ML estimates for known or invented materials (not calculations).

With ML-r2SCAN+rVV10 shifted to the HSE06 gap, we obtain for Sr₄BaTe₅ [#139] a predicted absorption onset relative to the band gap of 0.607 eV.
Calculations on Pr₃Ge₂O₇Cl₃ [#2] with ML-r2SCAN shifted to the HSE06 gap (remark: 4f levels left out) yield a predicted absorption onset relative to the band gap of 0.248 eV.
With ML-r2SCAN shifted to the HSE06 gap, we obtain for Ac₂NaGeSbO₈ [#146] a predicted absorption onset relative to the band gap of 0.347 eV.
With ML-r2SCAN+rVV10 shifted to the HSE06 gap, we obtain for CaBi2InCl8 [P2/m] a predicted absorption onset relative to the band gap of 0.242 eV.
Calculations on elpasolite CuKCs₂F₆ with ML-r2SCAN shifted to the HSE06 gap + SOC yield a predicted absorption onset relative to the band gap of 0.044 eV.
Calculations on RbCdCl3 [Cmcm] with ML-r2SCAN+rVV10 shifted to the HSE06 gap yield a predicted absorption onset relative to the band gap of 0.328 eV.
Calculations on GaCoSeO₆ [#102] with ML-r2SCAN+U shifted to the HSE06 gap yield a predicted absorption onset relative to the band gap of 0.641 eV.
With ML-r2SCAN shifted to the HSE06 gap, we obtain for ZrTe₃O₈ [#206] a predicted absorption onset relative to the band gap of 0.057 eV.
With ML-r2SCAN+rVV10 shifted to the HSE06 gap, we obtain for MnCaSe₂ [#166] a predicted absorption onset relative to the band gap of 0.473 eV.
Calculations on CuGa₂O₄H [#14] with ML-r2SCAN shifted to the HSE06 gap yield a predicted absorption onset relative to the band gap of 0.606 eV.
Calculations on SrCa3AcY3V4O20 [C2/c] with ML-r2SCAN+U shifted to the HSE06 gap yield a predicted absorption onset relative to the band gap of 0.120 eV.
Calculations on Ga₂BrCl₃F₂ [#2] with ML-r2SCAN+U+rVV10 shifted to the HSE06 gap yield a predicted absorption onset relative to the band gap of 0.197 eV.
With ML-r2SCAN+rVV10 shifted to the HSE06 gap, we obtain for Rb2PtSe2 [Immm] a predicted absorption onset relative to the band gap of 0.796 eV.
With ML-r2SCAN shifted to the HSE06 gap + SOC, we obtain for Li₂GeF₆ [#136] a predicted absorption onset relative to the band gap of 0.384 eV.
Calculations on Mo₃WTe₄Se₄ [#156] with ML-r2SCAN+rVV10 shifted to the HSE06 gap yield a predicted absorption onset relative to the band gap of 0.815 eV.
With ML-r2SCAN shifted to the HSE06 gap + SOC, we obtain for AlNa₂KBr₆ [#7] a predicted absorption onset relative to the band gap of 0.168 eV.
With ML-r2SCAN+rVV10 shifted to the HSE06 gap, we obtain for Rb₂SiNpTe₄ [#10] a predicted absorption onset relative to the band gap of 0.222 eV.
With ML-r2SCAN+rVV10 shifted to the HSE06 gap, we obtain for Be2SiSnP4 [I-4m2] a predicted absorption onset relative to the band gap of 1.042 eV.
With ML-r2SCAN+U shifted to the HSE06 gap, we obtain for MoCoBa₂O₆ [#12] a predicted absorption onset relative to the band gap of 0.306 eV.
With ML-r2SCAN shifted to the HSE06 gap, we obtain for CaBaLi₄Si₂O₈ [#4] a predicted absorption onset relative to the band gap of 0.451 eV.
With ML-r2SCAN+rVV10 shifted to the HSE06 gap, we obtain for H₅C₈ClO₃ [#99] a predicted absorption onset relative to the band gap of 0.094 eV.
Calculations on AlAcN₂ [#2] with ML-r2SCAN shifted to the HSE06 gap yield a predicted absorption onset relative to the band gap of 0.348 eV.
With ML-r2SCAN+rVV10 shifted to the HSE06 gap, we obtain for HfOF2 [Pca21] a predicted absorption onset relative to the band gap of 0.123 eV.
Calculations on NaCdF3 [Pm-3m] with ML-r2SCAN shifted to the HSE06 gap yield a predicted absorption onset relative to the band gap of 1.629 eV.